amorphous silicon aluminum titanium oxide (Si0.59Al0.31Ti0.1O1.845)
functional: ML-r2SCAN
remark: a learned potential made the glass
estimated Eg including tail states: 3.2 eV

lead (001)/Ta-terminated ditantalum nitride (10−11) stack
functional: ML-r²SCAN+rVV10
remark: this method failed a lab check
interfacial cleavage energy: 2.7 J/m²

Mg2HgCdS4 [#25], magnesium vacancy (V(Mg)), in the growth that favours it most
functional: ML-r²SCAN with HSE06 band edges
remark: further charges may be stable
defect formation enthalpy with the Fermi energy at midgap: 2.0 eV

amorphous Zr55Ta25Hf20 oxide
functional: ML-r2SCAN
remark: a learned potential made the glass
ε(0): 22

NaIrSe2(10-13) surface [#164]
functional: ML-r2SCAN
surface energy γ: 0.7 J/m²

junction between AlGaN (Al content 87.5%) and In0.0625Al0.1875Ga0.75N (substrate: GaN(10−10))
functional: ML-HSE06 + SOC
remark: this method failed a lab check
valence band offset of the first layer with respect to the second layer: -0.4 eV

Na2Ge2O4N8·3H2O [#5]
functional: ML-r2SCAN
remark: without LO-TO splitting
highest phonon wavenumber at q = 0 (without LO–TO splitting): 3644 cm-1

K2(NO2)(NO3) [#46]
functional: ML-r²SCAN+rVV10
estimated band gap: 2.7 eV

MgNb2B2(201) surface [#127]
functional: an ML model of the study of adsorption in HSE06+D4 (starting from r²SCAN's structures)
CO adsorption energy (HSE06+D4): -2.6 eV

V5FeCo2Ni [#162]
functional: ML-r2SCAN
estimated band gap: 0.0 eV

Li4CoMn3(PO4)4 [#6]
functional: ML-r²SCAN+U, with HSE06's ε∞
total (electronic + ionic) dielectric constant: 9

junction between cadmium selenide and Hg0.3125Mg0.6875Se0.1875Te0.8125 (substrate: Zn0.5625Cd0.4375Se(001))
functional: ML-HSE06 + SOC
remark: this method failed a lab check
conduction band offset of the second layer with respect to the first layer: 0.7 eV